# Surrogate-model predictions for real and hypothetical materials (not first-principles results)

* MgZn3Hg2P3F3 [P-1], C on P's site: ML-HSE (remark: further charges may be stable) acceptor ionization energy (0/-) 0.18 eV
* β-(In0.125Ga0.875)2O3/β-AlGaO3 heterojunction on β-Al0.25Ga1.75O3(−201): an ML model of a dielectric-dependent hybrid with spin–orbit coupling (remark: this method failed a lab check) ΔEv (β-In0.25Ga1.75O3 relative to β-AlGaO3) 0.33 eV
* AlGaAs (43.75% Al)/CdMgS (18.75% Cd) heterojunction on GaAs(110): ML-HSE06 with spin–orbit coupling (remark: this method failed a lab check) ΔEc (Cd0.1875Mg0.8125S relative to Al0.4375Ga0.5625As) -0.24 eV
* Zr3CSe3 [P63/m, No. 176]: ML-r²SCAN plasma energy 1.86 eV
* Sr3TePdRh2O12 [P21, No. 4]: ML-r²SCAN (remark: without LO-TO splitting) highest-frequency Γ mode without LO–TO splitting 711 cm⁻¹
* Li4Zn3(PO4)3Br [P-43n, No. 218]: ML-r²SCAN valence-band hole effective mass 17.3 m_0
* amorphous 88SiO2–4.7P2O5–7.3MgO (mol%): ML-r²SCAN (remark: a learned potential made the glass) static dielectric constant ε0 4.14
* amorphous 83.7GeO2–16.3Al2O3 (mol%): ML-r²SCAN (remark: a learned potential made the glass) estimated Eg including tail states 3.62 eV
* Sr(001) on ZnO(11−20) (wurtzite structure): ML-r²SCAN+rVV10 (remark: this method failed a lab check) work of separation (WoS) 1.63 J/m2
* HgTi4N3 [P63/mmc, No. 194]: ML-r²SCAN estimated energy band gap 0.00 eV
* Gd7Ta2Se2 [Imm2], (001) surface: ML-r²SCAN surface energy 0.87 J/m2
* Sr5Ge2N6 [Pm]: ML-r²SCAN valence-band hole effective mass 2.56 m_0
* Cu20Ti3B6 [Fm-3m, No. 225]: ML-GGA-PBEsol electrical resistivity at 300 K 47 uOhm cm
* lead selenide (110) on a gallium arsenide (110) substrate: ML-r²SCAN+rVV10 with HSE06 band edges ΔEv (PbSe relative to GaAs) -0.14 eV
* Na3La2ScSe6 [C2/m]: ML-HSE estimated energy band gap 2.68 eV
* SrZr7In2Ag5 [C2/m, No. 12]: ML-r²SCAN plasma energy 2.36 eV
* NbGeBRh4 [R-3m, No. 166]: ML-r²SCAN electrical resistivity at 300 K 33.8 uOhm cm
* Ca7Ga3As2 [Cmmm, No. 65], neutral arsenic vacancy defect, arsenic-rich environment: ML-r²SCAN formation enthalpy 3.54 eV
* amorphous Si75Zr25 oxide: an ML model of a learned potential dens. 2.80 g/cc
* ZrTi3C2 [Amm2, No. 38], (010)-oriented surface: ML-RPBE DFT (RPBE) adsorption energy for C* 1.15 eV
* MgAl2GeAs4 [I-4, No. 82], magnesium vacancy defect, at the defect's most favorable μ limit: ML-r²SCAN+rVV10 with HSE06 band edges (remark: further charges may be stable) E_form (EF at midgap) 1.79 eV
* In3OF7 [Pmn21, No. 31]: ML-r²SCAN elastic shear modulus 39.8 GPa
* CeTeS [Pnma, No. 62], (001)-oriented surface: ML-r²SCAN work function Φ 4.98 eV
* β-Ga2O3(001) contacted by tantalum diboride: ML-r²SCAN interfacial energy γ 1.40 J/m2
* SrCaO4 [P-1, No. 2]: ML-HSE06, on the structure from r²SCAN high-frequency dielectric constant (HSE06) 2.96
* a-Al2O3/ScNb interface: ML-r²SCAN (remark: a learned potential made the glass) work per unit area to separate the interface without relaxation 4.03 J/m2
* amorphous Ba83Nb17 oxide: ML-r²SCAN+rVV10 (remark: a learned potential made the glass) dens. 5.36 g/cc
* Sc2Te2Se [R-3m, No. 166]: ML-QSGW estimated energy band gap 1.26 eV
* Hg0.3125Mg0.6875Se0.75Te0.25/HgCdSe (50% Hg) heterojunction on InP(110): ML-HSE06 with spin–orbit coupling (remark: this method failed a lab check) ΔEv (Hg0.3125Mg0.6875Se0.75Te0.25 relative to Hg0.5Cd0.5Se) -0.24 eV
* Mg2HfO4 [P-4, No. 81]: ML-HSE06, on the structure from r²SCAN+U high-frequency dielectric constant 3.36
* Sc4RuPd2Pb [R-3m, No. 166]: ML-r²SCAN bulk modulus K 108 GPa
* amorphous Sb10Ga8Se63Ge19: ML-r²SCAN+D3 (remark: a learned potential made the glass) estimated band gap excluding tail states 1.68 eV